Estimated by a model fitted to DFT

Task: estimate the surrogate hybrid DFT (HSE06) result for In on Si's site next to interstitial O in β-Si3N4 in P63/m.
Answer: binding energy (positive if they attract) (In_Si(0) + O_i(+1) → In_Si–O_i(+1)) 0.79 eV

Q: What does surrogate hybrid DFT (HSE06) give for a Mn_Al-Cl_i pair in alpha-Al2O3?
A: The binding energy (positive if they attract) (Mn_Al(0) + Cl_i(0) → Mn_Al–Cl_i(0)) is 1.34 eV.

Task: estimate the estimated hybrid DFT (HSE06) result for a Sc_Al-Be_i pair in AlN (remark: shallow levels aren't counted).
Answer: transition level above valence band (+2/0) 3.75 eV

Task: estimate the ML-estimated hybrid DFT (HSE06) result for a Ca_i-Ni_i pair in alpha-CaF2.
Answer: binding energy (positive if they attract) (Ca_i(+2) + Ni_i(+1) → Ca_i–Ni_i(+3)) -0.79 eV

Task: estimate the ML-estimated hybrid DFT (HSE06) result for a H_i-Ni_i pair in Si.
Answer: binding energy (positive if they attract) (H_i(+1) + Ni_i(0) → H_i–Ni_i(+1)) 0.26 eV

Task: estimate the ML-hybrid DFT (HSE06) result for Cd on In's site next to Ni on In's site in zinc-blende InP in F-43m.
Answer: binding energy (positive if they attract) (Fermi level at the conduction band's bottom) -0.22 eV

Q: What does surrogate hybrid DFT (HSE06) give for a Sc_Zn-V_Te pair in ZnTe?
A: The binding energy (positive if they attract) (Sc_Zn(-1) + v_Te(0) → Sc_Zn–v_Te(-1)) is 0.75 eV.

Q: What does estimated DFT (r2SCAN) give for O migration by the interstitial mechanism in GaAs in F-43m (zinc-blende, charge -2)?
A: The migration barrier is 1.76 eV.

Q: What does ML-predicted hybrid DFT (HSE06) give for a Sb_Si-Cu_i pair in zinc-blende Si0.5Ge0.5 (an ordered alloy)?
A: The binding energy (positive if they attract) (Sb_Si(+1) + Cu_i(+1) → Sb_Si–Cu_i(+2)) is -0.25 eV.

Task: estimate the surrogate hybrid DFT (HSE06) result for a Hf_Si-Y_Si pair in alpha-quartz SiO2.
Answer: binding energy (positive if they attract) (between neutral defects) 0.43 eV

Task: estimate the ML-predicted hybrid DFT (HSE06) result for a Ca_Zr-Co_i pair in ordered Hf0.5Zr0.5O2 in Pc (an ordered alloy).
Answer: binding energy (positive if they attract) (Ca_Zr(-2) + Co_i(+1) → Ca_Zr–Co_i(-1)) 0.64 eV

Q: What does ML-hybrid DFT (HSE06) give for a Nb_Si-Cu_i pair in sinoite (Si2N2O) (remark: shallow levels aren't counted)?
A: The transition level above valence band (+1/0) is 3.29 eV.

Q: What does estimated hybrid DFT (HSE06) give for Br on Si's site next to N on C's site in 3C-SiC in F-43m?
A: The binding energy (positive if they attract) (Br_Si(0) + N_C(+1) + e⁻ → Br_Si–N_C(0)) is 1.43 eV.

Q: What does ML-estimated hybrid DFT (HSE06) give for Zr on Zn's site next to interstitial vanadium (V, which isn't a vacancy) in wurtzite ZnO in P63mc (remark: shallow levels aren't counted)?
A: The transition level below conduction band (+2/+1) is 0.18 eV.

Q: What does estimated hybrid DFT (HSE06) give for a Co_i-N_i pair in cubic diamond (C) (remark: shallow levels aren't counted)?
A: The transition level above valence band (+1/0) is 1.52 eV.

Task: estimate the estimated hybrid DFT (HSE06) result for Co migration by the interstitial mechanism in AlAs in F-43m (zinc-blende, charge +1).
Answer: migration barrier 0.65 eV

Task: estimate the ML-DFT (r2SCAN) result for the Be–vacancy pair moving on the Si sublattice in orthorhombic NiSi.
Answer: migration barrier 1.21 eV

Task: estimate the surrogate hybrid DFT (HSE06) result for N on S's site next to a vacancy of Mo in 2H-MoS2 in P63/mmc.
Answer: binding energy (positive if they attract) (N_S(-1) + v_Mo(-2) → N_S–v_Mo(-3)) -0.59 eV

Task: estimate the estimated hybrid DFT (HSE06) result for Hf on Zr's site next to interstitial Ni in monoclinic ZrO2 in P21/c.
Answer: binding energy (positive if they attract) (between neutral defects) 0.06 eV

Task: estimate the ML-estimated hybrid DFT (HSE06) result for a Be_Ga-V_Ga pair in InGaZnO4 in P2/m (an ordered alloy).
Answer: binding energy (positive if they attract) (Fermi level at mid-gap) 0.31 eV

Q: What does ML-predicted hybrid DFT (HSE06) give for an As_O-F_O pair in MgO?
A: The binding energy (positive if they attract) (between neutral defects) is 4.18 eV.

Q: What does ML-hybrid DFT (HSE06) give for an In_Sn-Na_Sn pair in α-SnO?
A: The binding energy (positive if they attract) (between neutral defects) is 0.14 eV.

Q: What does ML-predicted hybrid DFT (HSE06) give for a W_Hf-Fe_i pair in monoclinic HfO2 in P21/c (remark: shallow levels aren't counted)?
A: The transition level above valence band (-1/-2) is 5.19 eV.

Task: estimate the surrogate hybrid DFT (HSE06) result for a C_Ge-Cl_i pair in Ge.
Answer: binding energy (positive if they attract) (between neutral defects) 0.55 eV